# Surrogate-model predictions (not calculations)

We ran ML-r2SCAN meta-GGA on Zr3GaCuSi [C2/m] and found that its ΔE_f is -0.63 eV atom⁻¹.